Compound  Method  ρ [g/cm^3]
amorphous Al60Se40 oxide  an ML model of a learned potential  3.28
amorphous Si₀.₅₄Mg₀.₃₃Al₀.₁₃O₁.₆₀₅  an ML model of a learned potential  2.51
amorphous Si84Al16 oxynitride with 10% N  an ML model of a learned potential  2.36
amorphous SiAlOxNy (Si:Al = 75:25, O:N = 63:37)  an ML model of a learned potential  2.69
amorphous Ge14Si6S80  an ML model of a learned potential  2.07
amorphous SiYOxNy (Si:Y = 60:40, O:N = 87:13)  an ML model of a learned potential  3.63
amorphous Ge₀.₁₂Si₀.₀₉Sb₀.₁₄Se₀.₃₅S₀.₃  an ML model of a learned potential  3.55
amorphous Ge20Si26Ga17S37  an ML model of a learned potential  3.35
amorphous Si₀.₆₁La₀.₃₄Ti₀.₀₅O₁.₈₃  an ML model of a learned potential  3.79
amorphous Si₀.₇₉Mg₀.₁₆Al₀.₀₅O₁.₈₁₅  an ML model of a learned potential  2.29
amorphous Si₀.₆₈Y₀.₃₂O₁.₈₄  an ML model of a learned potential  3.17
amorphous As₀.₅₅Te₀.₄₅  an ML model of a learned potential  5.28